Machine-learning estimates (not simulated directly):

According to ML-r²SCAN+rVV10, glassy Si₀.₆₂Ti₀.₂₁Ba₀.₁₇O₁.₈₃ (remark: a learned potential made the glass) has a Young modulus of 61 GPa.
According to ML-r2SCAN, melt-quenched amorphous Mo₀.₆₁Y₀.₁₅Fe₀.₁₅Al₀.₀₉ (remark: a learned potential made the glass; the modulus is about 15% above a fully relaxed glass's) has a Young modulus of 108 GPa.
According to ML-r²SCAN+rVV10, amorphous Hf60Pt40 oxide (remark: a learned potential made the glass) has a Young modulus of 118 GPa.
According to ML-r²SCAN+rVV10, glassy Te₀.₅₂Ge₀.₃₃In₀.₁₅ (remark: a learned potential made the glass) has a Young modulus of 29.2 GPa.
According to ML-r²SCAN+rVV10, glassy La₀.₅₄Ti₀.₂₃W₀.₂₃O₁.₉₆ (remark: a learned potential made the glass) has a Young modulus of 74 GPa.
At the ML-r²SCAN+rVV10 level, amorphous Zn39Ga30Sn16Ge15 oxide (remark: a learned potential made the glass) shows a Young modulus of 101 GPa.
At the ML-r²SCAN+rVV10 level, glassy Te₀.₅₈Sb₀.₂As₀.₁₂Hf₀.₁ (remark: a learned potential made the glass) shows a Young modulus of 23.2 GPa.
According to ML-r²SCAN+rVV10, glassy silicon yttrium tellurium oxynitride (Si₀.₈₃Y₀.₁Te₀.₀₇O₁.₀₃₇N₀.₆₀₉) (remark: a learned potential made the glass) has a Young modulus of 121 GPa.
According to ML-r²SCAN+rVV10, glassy silicon boron oxynitride (Si₀.₆₂B₀.₃₈O₁.₅₅₁N₀.₁₇₂) (remark: a learned potential made the glass) has a Young modulus of 56 GPa.
At the ML-r²SCAN+rVV10 level, glassy Ge₀.₄₂As₀.₃₉Co₀.₁₉ (remark: a learned potential made the glass) shows a Young modulus of 65 GPa.
According to ML-r²SCAN+rVV10, glassy zirconium aluminum hafnium silicon oxynitride (Zr₀.₄₉Al₀.₂₈Hf₀.₁₂Si₀.₁₁O₀.₈₃₅N₀.₆₈₃) (remark: a learned potential made the glass) has a Young modulus of 155 GPa.
According to ML-r²SCAN+rVV10, amorphous Al22Ge36S22Te20 (remark: a learned potential made the glass) has a Young modulus of 49.6 GPa.
According to ML-r²SCAN+rVV10, glassy Sn₀.₅₄Si₀.₂₁In₀.₁₈Zr₀.₀₇O₁.₉₁ (remark: a learned potential made the glass) has a Young modulus of 109 GPa.
At the ML-r²SCAN+rVV10 level, glassy Ti₀.₈₆Ba₀.₁₄Ox (remark: a learned potential made the glass) shows a Young modulus of 103 GPa.
At the ML-r²SCAN+rVV10 level, glassy Al₀.₄₅Ta₀.₃₁Ti₀.₂₄O₁.₉₃ (remark: a learned potential made the glass) shows a Young modulus of 121 GPa.
At the ML-r²SCAN+rVV10 level, glassy Ga₀.₇₃Si₀.₂₇O₁.₆₄ (remark: a learned potential made the glass) shows a Young modulus of 90 GPa.
At the ML-r²SCAN+rVV10 level, amorphous Fe55B23Ca11Ta11 oxide (remark: a learned potential made the glass) shows a Young modulus of 80 GPa.
At the ML-r²SCAN+rVV10 level, glassy Al₀.₄₈N₀.₂₆C₀.₂₆ (ρ = 2.756 g/cm³) (remark: a learned potential made the glass) shows a Young modulus of 274 GPa.
At the ML-r²SCAN+rVV10 level, glassy Ta₀.₆₆Al₀.₁₈Y₀.₁₆O₂.₁₆ (remark: a learned potential made the glass) shows a Young modulus of 99 GPa.
At the ML-r²SCAN+rVV10 level, amorphous Hf73B27 oxide (remark: a learned potential made the glass) shows a Young modulus of 129 GPa.
According to ML-r²SCAN+rVV10, glassy As₀.₃₉Te₀.₂₈Sb₀.₁₇Se₀.₁₆ (remark: a learned potential made the glass) has a Young modulus of 20.7 GPa.
At the ML-r²SCAN+rVV10 level, glassy Zr₀.₉₄La₀.₀₆Ox (remark: a learned potential made the glass) shows a Young modulus of 136 GPa.
According to ML-r²SCAN+rVV10, glassy Ge₀.₃₈S₀.₂₂Te₀.₂Se₀.₂ (remark: a learned potential made the glass) has a Young modulus of 22.0 GPa.
At the ML-r²SCAN+rVV10 level, glassy Se₀.₄₇Sb₀.₄₅Te₀.₀₈ (remark: a learned potential made the glass) shows a Young modulus of 20.1 GPa.
At the ML-r²SCAN+rVV10 level, glassy Si-N (49 at.% N, balance Si, ρ = 1.874 g/cm³) (remark: a learned potential made the glass) shows a Young modulus of 110 GPa.
According to ML-r²SCAN+rVV10, glassy Zn₀.₆₄Bi₀.₃₆O₁.₁₈ (remark: a learned potential made the glass) has a Young modulus of 58 GPa.
According to ML-r2SCAN, melt-quenched amorphous Cu₀.₆₄Mo₀.₃₆ (remark: a learned potential made the glass; the modulus is about 15% above a fully relaxed glass's) has a Young modulus of 120 GPa.
According to ML-r²SCAN+rVV10, amorphous Nb51Hf49 oxide (remark: a learned potential made the glass) has a Young modulus of 102 GPa.
According to ML-r²SCAN+rVV10, glassy B₀.₄₇Mg₀.₄₂Na₀.₁₁O₁.₁₈ (remark: a learned potential made the glass) has a Young modulus of 73 GPa.
According to ML-r²SCAN+rVV10, amorphous Ga96Y4 oxynitride with 79% N (remark: a learned potential made the glass) has a Young modulus of 140 GPa.
According to ML-r²SCAN+rVV10, amorphous Si82Mg18 oxynitride with 33% N (remark: a learned potential made the glass) has a Young modulus of 127 GPa.
At the ML-r2SCAN level, glassy B₀.₄₅Ni₀.₄₄P₀.₁₁ (remark: a learned potential made the glass; the modulus is about 15% above a fully relaxed glass's) shows a Young modulus of 167 GPa.